Estimated by a model fitted to DFT

According to ML-estimated r²SCAN+rVV10, the tetragonal CoPt(001)/trigonal Ho2O2Se(0001) interface (remark: this method failed a lab check: work of separation) has a work of separation of 1.93 J/m².
At the ML-estimated r²SCAN+rVV10 level, Ia-3 Lu2O3(100) on Pnma LaBO3(101) shows a work of separation of 1.88 J/m².
At the ML-estimated r²SCAN+rVV10 level, NiAl(110) on Pd2Si(0001) (Fe2P structure) (remark: this method has passed no lab check, and failed one on pairs that react) shows a work of separation of 2.97 J/m².
At the ML-estimated r²SCAN+rVV10 level, the orthorhombic CuTe(001)/tetragonal RbAlF4(100) interface (remark: this method failed a lab check: work of separation) shows a work of separation of 0.21 J/m².
At the ML-estimated r²SCAN+rVV10 level, the cubic YPd3(100)/cubic FeRh(110) interface shows a work of separation of 3.55 J/m².
According to ML-estimated r²SCAN+rVV10, the hexagonal NbSe2(0001)/hexagonal BeO(0001)B interface (remark: this method failed a lab check: work of separation) has a work of separation of 0.5 J/m².
At the ML-estimated r²SCAN+rVV10 level, the C15 LuIr2(110)/fcc Pb(111) interface shows a work of separation of 2.66 J/m².
At the ML-estimated r²SCAN+rVV10 level, the cubic YP(100)/perovskite NdScO3(001) interface (remark: this method failed a lab check: work of separation) shows a work of separation of 1.16 J/m².